ML estimates for possibly hypothetical materials (not first-principles results)

ML-r²SCAN+rVV10 run on monoclinic NpLa2Tl3S6 (C2/m, #12) finished: distance to the next valence band of its spin = 0.051 eV